CaGa2In2 in P63/mmc, at 300 K by ML-r²SCAN => off-diagonal contribution to lattice thermal conductivity in percent 4.8
SrMg₃S₂O₂ in R3̄m, at T = 300 K by ML-r²SCAN+rVV10 => off-diagonal contribution to lattice thermal conductivity in percent 3.9
ZnAlAsS in Pca2₁, at T = 300 K by ML-r²SCAN+rVV10 => off-diagonal contribution to lattice thermal conductivity in percent 0.7
Rb₁₁MoS₂Br₃O₅ in P1̄, at T = 300 K by ML-r²SCAN+rVV10 => off-diagonal contribution to lattice thermal conductivity in percent 37.6
Cu₂Se₂O₈ in P1̄, at T = 300 K by ML-r²SCAN => off-diagonal contribution to lattice thermal conductivity in percent 16.4
BaZrWO6 in P3, at 300 K by ML-r²SCAN => off-diagonal contribution to lattice thermal conductivity in percent 10.3
Cs₃GdSb₂O₆ in P3̄m1, at T = 300 K by ML-r²SCAN => off-diagonal contribution to lattice thermal conductivity in percent 6.8
ordered Sr₀.₇₅Ca₀.₂₅Te in C2/m, at T = 300 K by ML-r²SCAN+rVV10 => off-diagonal contribution to lattice thermal conductivity in percent 2.5